crystal & symmetry & case & theory & remark & result \\
\hline
Si3Au on amorphous Al2O3 & - & - & ML-DFT (r2SCAN) & a learned potential made the glass; this method failed a lab check & gate electrode EWF 4.1 eV \\
Si16H15N3OFe & P-1 & - & ML-r2SCAN+rVV10 & - & effective mass of electrons 3 m0 \\
Rb2Sn2Te3 & P2_1/c & (100) surface & ML-RPBE & - & ΔE_H (RPBE) 0.9 eV \\
Na2W6N9 & P-62m & (11-21) surface & ML-DFT (r2SCAN) & - & specific surface energy 1.7 J m⁻² \\
amorphous Si59Al23Ca18 oxynitride with 39% N & - & - & ML-r2SCAN with HSE06's shift & a learned potential made the glass; this method failed a lab check & predicted Tauc band gap 5.3 eV \\
C8H8DyNO9 & P-1 & (010) surface & an ML model of the study of adsorption in HSE06+D4 (starting from r2SCAN's structures) & - & HSE06-D4 adsorption energy of CO -0.3 eV \\
amorphous Sb31Te69 & - & - & an ML model of a learned potential & - & density (d) 6.1 g/cm3 \\
interface between Nb3Se4 and GaN(000-1) & - & - & ML-DFT (r2SCAN) & - & specific interfacial energy 1.5 J m⁻² \\
bilayer Zr2AsTe2 & - & - & ML-r2SCAN+rVV10 & this method failed a lab check & separation energy per unit area 0.36 J m⁻² \\
a-SiO2/a-HfO2 heterostructure with a ternary oxide interlayer of 50 cation% Ba and 50 cation% In & - & - & ML-DFT (r2SCAN) & a learned potential made the glass; this method failed a lab check; the HfO2 is largely crystalline & Vth shift -0.91 V \\
Zr2Ru & I4/mmm & - & ML-PBEsol with spin–orbit coupling & - & bulk resistivity at room temperature 19 uOhm cm \\
La7Si2Sb3 & P6_3/mmc & - & ML-r2SCAN+rVV10 & - & predicted bandgap energy 0.0 eV \\
indium & P6_3/mmc & manganese dissolved at low concentration & ML-DFT (r2SCAN) & - & heat of solution with respect to the pure elemental solute 0.5 eV \\
CsRbW2O7 & R-3 & (0001) surface & ML-DFT (r2SCAN) & - & specific surface energy 0.2 J m⁻² \\
Cd2Al2Te5 & C2 & - & ML-HSE06 with spin-orbit coupling & - & predicted bandgap energy 2.1 eV \\
BiAs2S4 & P4/nnc & (101) surface & ML-DFT (r2SCAN) & - & ionization energy 5.7 eV \\
a-Ca27.1Ti15.3O57.6 & - & - & ML-r2SCAN+rVV10 & a learned potential made the glass & elastic modulus 81 GPa \\
ordered Zn0.8Cd0.2Se & P3m1 & - & ML-DFT (r2SCAN) & - & predicted bandgap energy 1.4 eV \\
Na2CdO2 & Pbcn & - & ML-hybrid DFT (HSE06) & - & predicted bandgap energy 2.3 eV \\
silicon diarsenide & Pbam & (010) surface, from the bulk band edges & ML-hybrid DFT (HSE06) & - & ionization energy 5.3 eV \\
Ba3Mg3Zn7Cu2AgPd3 & Imm2 & - & ML-DFT (r2SCAN) & - & E_form -0.3 eV per atom \\
CuAg2SnB2Os2O12 & P3 & - & ML-r2SCAN+U & - & E_form -1.4 eV per atom \\
amorphous gallium-germanium-selenium (24 at.% Ga, 20 at.% Ge and 56 at.% Se) & - & - & ML-r2SCAN+rVV10 & a learned potential made the glass & mass per unit volume 4.7 g/cm3 \\
BaCdZr2O6 & I4mm & - & ML-hybrid DFT (HSE06) & - & optical permittivity ε_opt 4.3 \\
manganese in tantalum at 700 K & - & - & ML-DFT (r2SCAN) & - & Gibbs energy of GB segregation -0.7 eV \\
LaMgO3 & R-3c & La and Mg on each other's sites, charge: 0 & ML-r2SCAN+U & - & formation energy of a pair of neighbouring anti-site defects 3.5 eV \\
In0.8125Al0.1875As0.625P0.375/CdS on Ge(001) & - & - & ML-HSE06 with spin–orbit coupling & this method failed a lab check & hole barrier from the first layer into the second layer 1.3 eV \\
Hf6(CoO2)Co2O3 & P-3m1 & (0001) surface & ML-DFT (r2SCAN) & - & specific surface energy 0.7 J m⁻² \\
Bi4Te5 & P4/mmm & (112) surface & ML-r2SCAN+rVV10 & - & workfunction 4.2 eV \\
RhPd2Pt3 & P2_1/c & (001) surface & ML-DFT (r2SCAN) & - & workfunction 5.2 eV \\
V6IrAl & Pm-3 & - & ML-r2SCAN, from the Fermi surface & - & mean free-carrier plasma frequency ωpl 3.0 eV \\
Na5CrTi2 & Cm & - & ML-DFT (r2SCAN) & - & free-carrier plasma frequency 2.5 eV \\